Predictions of a model fitted to DFT for real and hypothetical materials (not simulated directly).

Within ML-r2SCAN, Mo$_3$Ta$_2$V$_2$ (C2/m) is found to have a ρ of 11.5 g cm⁻³.